Output of a DFT surrogate for known or invented materials:

When orthorhombic Pd2B(010)/orthorhombic Si2N2O(110) is calculated with ML-r2SCAN+rVV10 with HSE06 band edges (remark: this method failed a lab check), the electron barrier height is 4.35 eV.

When amorphous Hf51Ge49 is calculated with ML-r2SCAN (remark: a learned potential made the glass), the low-frequency dielectric constant is 17.9.

When Cmcm TaB(111) on I4/mmm Pt2Si(101) is calculated with ML-r2SCAN+rVV10 (remark: this method failed a lab check), the work per unit area to separate the interface into two free surfaces is 3.47 J/m².

When amorphous (ZnO)0.736(In2O3)0.099(SiO2)0.165 is calculated with ML-r2SCAN+rVV10 (remark: a learned potential made the glass), the dens. is 5.31 g cm⁻³.

When a Ba6LiS5(22-1) slab (C2/m, monoclinic) is calculated with ML-r2SCAN+rVV10, the E_vac − EF is 1.89 eV.

We ran ML-r2SCAN on amorphous Si0.72Al0.28O1.594N0.177 (remark: a learned potential made the glass) and found that its estimated electronic band gap taking tail states into account is 4.16 eV.

When Ba8Mg3In3Ga2 (R-3m, rhombohedral) is calculated with ML-r2SCAN (remark: without LO-TO splitting), the highest phonon wavenumber at q = 0 (without LO–TO splitting) is 209 cm-1.

When a K4ThO4(010) slab (P-1, triclinic) (from the bulk band edges) is calculated with ML-HSE06, the ionization energy is 3.08 eV.

We ran ML-r2SCAN+rVV10 with HSE06 band edges on a Zn(0001)/BaO(001) stack and found that its electron barrier height is 1.25 eV.

We ran ML-r2SCAN on Ir alloyed with Mg (T = 600 K) and found that its segregation free energy at grain boundaries (ΔF_seg) is -0.41 eV.

When the H interstitial (H_i) in C54 RuAl2 is calculated with ML-HSE06 (remark: further charges may be stable), the (+/0) defect level above the top of the valence band is 0.54 eV.

We ran ML-HSE06 on C3H5N3O2 (Pna21, orthorhombic) (remark: without LO-TO splitting) and found that its highest phonon wavenumber at q = 0 (without LO–TO splitting) is 3393 cm-1.

We ran ML-r2SCAN on BeGa2NiB6O14 (P-1) and found that its estimated band gap is 3.23 eV.

When Mo6OsSi (R3m, rhombohedral) is calculated with ML-r2SCAN, the bulk elastic modulus is 278 GPa.

We ran ML-r2SCAN on Mg3(BO3)(OH)2F (P21/m) and found that its ε_inf is 2.49.

When the H interstitial (H_i) in Ca2BiF (P21/c, monoclinic) (Δμ at the growth limit of lowest defect ΔHf) is calculated with ML-r2SCAN+rVV10 with HSE06 band edges (remark: further charges may be stable), the E_form (EF at midgap) is 0.97 eV.